amorphous Fe27W38Ni24N11 | ML-DFT (r2SCAN) (remark: a learned potential made the glass) | formation energy per atom 0.2 eV per atom
a-Hf23.3W8.6O59.2N8.8 | ML-r2SCAN+rVV10 (remark: a learned potential made the glass) | formation energy per atom -3.0 eV per atom
a-Si25.3Al11.7B1.9O41.6N19.6 | ML-r2SCAN+rVV10 (remark: a learned potential made the glass) | formation energy per atom -2.3 eV per atom
amorphous zirconium tungsten oxide (Zr0.57W0.43O2.43) | ML-r2SCAN+rVV10 (remark: a learned potential made the glass) | formation energy per atom -2.9 eV per atom
amorphous silicon germanium magnesium oxide (Si0.58Ge0.37Mg0.05O1.95) | ML-r2SCAN+rVV10 (remark: a learned potential made the glass) | formation energy per atom -2.5 eV per atom
a-Si0.256C0.744:H (22 at.% H, ρ = 1.998 g/cm³) | ML-r2SCAN+rVV10 (remark: a learned potential made the glass) | formation energy per atom 0.3 eV per atom
amorphous Y43Zr37Hf20 oxide | ML-r2SCAN+rVV10 (remark: a learned potential made the glass) | formation energy per atom -3.8 eV per atom
amorphous Si68Zn20P12 oxide | ML-r2SCAN+rVV10 (remark: a learned potential made the glass) | formation energy per atom -2.7 eV per atom
amorphous La90Zr10 oxynitride with 40% N | ML-r2SCAN+rVV10 (remark: a learned potential made the glass) | formation energy per atom -2.7 eV per atom
amorphous zinc lanthanum zirconium oxide (Zn0.65La0.29Zr0.06O1.205) | ML-r2SCAN+rVV10 (remark: a learned potential made the glass) | formation energy per atom -2.4 eV per atom
a-Zr-N (27 at.% N, balance Zr) | ML-DFT (r2SCAN) (remark: a learned potential made the glass) | formation energy per atom -0.9 eV per atom
amorphous Zr33Ni35B19Mo13 | ML-DFT (r2SCAN) (remark: a learned potential made the glass) | formation energy per atom -0.3 eV per atom
amorphous B48Si24Al17Ca11 oxide | ML-r2SCAN+rVV10 (remark: a learned potential made the glass) | formation energy per atom -2.9 eV per atom
amorphous Pb41Zr30Nb27Bi2 oxide | ML-r2SCAN+rVV10 (remark: a learned potential made the glass) | formation energy per atom -2.6 eV per atom
a-Sb-S-Ge (24 at.% S and 19 at.% Ge, balance Sb) | ML-r2SCAN+rVV10 (remark: a learned potential made the glass) | formation energy per atom 0.0 eV per atom
amorphous zinc tungsten indium oxide (Zn0.69W0.19In0.12O1.44) | ML-r2SCAN+rVV10 (remark: a learned potential made the glass) | formation energy per atom -1.8 eV per atom
amorphous tungsten niobium titanium oxide (W0.35Nb0.34Ti0.31O2.52) | ML-r2SCAN+rVV10 (remark: a learned potential made the glass) | formation energy per atom -2.7 eV per atom
amorphous Zn77In14Ga5Sn4 oxide | ML-r2SCAN+rVV10 (remark: a learned potential made the glass) | formation energy per atom -1.6 eV per atom
amorphous W90Ni10 oxide | ML-r2SCAN+rVV10 (remark: a learned potential made the glass) | formation energy per atom -2.2 eV per atom
amorphous tantalum gallium barium oxide (Ta0.75Ga0.13Ba0.12O2.19) | ML-r2SCAN+rVV10 (remark: a learned potential made the glass) | formation energy per atom -3.0 eV per atom
amorphous tellurium niobium titanium oxide (Te0.7Nb0.26Ti0.04O2.13) | ML-r2SCAN+rVV10 (remark: a learned potential made the glass) | formation energy per atom -1.7 eV per atom
a-Te-In (21 at.% In, balance Te) | ML-r2SCAN+rVV10 (remark: a learned potential made the glass) | formation energy per atom -0.1 eV per atom
amorphous aluminum hafnium silicon magnesium oxide (Al0.37Hf0.29Si0.17Mg0.17O1.645) | ML-r2SCAN+rVV10 (remark: a learned potential made the glass) | formation energy per atom -3.3 eV per atom
amorphous titanium yttrium oxide (Ti0.56Y0.44O1.78) | ML-r2SCAN+rVV10 (remark: a learned potential made the glass) | formation energy per atom -3.6 eV per atom
amorphous Al50Si50 oxynitride with 59% N | ML-r2SCAN+rVV10 (remark: a learned potential made the glass) | formation energy per atom -1.9 eV per atom
a-Al22.4La12.9Ba7.8O48.9N8 | ML-r2SCAN+rVV10 (remark: a learned potential made the glass) | formation energy per atom -3.1 eV per atom
amorphous zinc boron silicon gallium oxide (Zn0.44B0.31Si0.19Ga0.06O1.375) | ML-r2SCAN+rVV10 (remark: a learned potential made the glass) | formation energy per atom -2.2 eV per atom
amorphous hafnium scandium silicon oxide (Hf0.75Sc0.17Si0.08O1.915) | ML-r2SCAN+rVV10 (remark: a learned potential made the glass) | formation energy per atom -3.7 eV per atom
amorphous Ta45Si42Al13 oxynitride with 14% N | ML-r2SCAN+rVV10 (remark: a learned potential made the glass) | formation energy per atom -2.7 eV per atom
Co-B-Hf-Fe metallic glass (24 at.% B, 9 at.% Hf and 8 at.% Fe, balance Co) | ML-DFT (r2SCAN) (remark: a learned potential made the glass) | formation energy per atom -0.1 eV per atom
amorphous tin bismuth titanium oxide (Sn0.61Bi0.28Ti0.11O1.86) | ML-r2SCAN+rVV10 (remark: a learned potential made the glass) | formation energy per atom -1.9 eV per atom
Zn-Ni metallic glass (35 at.% Ni, balance Zn) | ML-DFT (r2SCAN) (remark: a learned potential made the glass) | formation energy per atom -0.1 eV per atom